These calculated values have been blurred a little, so none is exact

Task: estimate the approximate HSE06 hybrid DFT result for an In_Hf-In_Hf pair in baddeleyite-type HfO₂.
Answer: transition level above valence band (0/-2) 1.28 eV

Q: What does approximate r2SCAN meta-GGA give for interstitial S diffusion in corundum Al₂O₃ [R3̄c] (doubly negative)?
A: The migration barrier (in all three dimensions) is 2.67 eV.

Task: estimate the approximate HSE06 hybrid DFT result for a vanadium substitutional on Si neighboring a vacant C site in 4H-SiC.
Answer: transition level above valence band (+2/+1) 0.31 eV

Task: estimate the approximate r2SCAN meta-GGA result for interstitial Cu diffusion in α-quartz SiO₂ [P3₂21] (singly positive).
Answer: migration barrier (along [0 0 1]) 0.64 eV

Task: estimate the approximate HSE06 hybrid DFT result for a Mg_Al-Si_Al pair in AlN.
Answer: binding energy (positive if they attract) (Mg_Al(0) + Si_Al(+1) → Mg_Al–Si_Al(+1)) 0.25 eV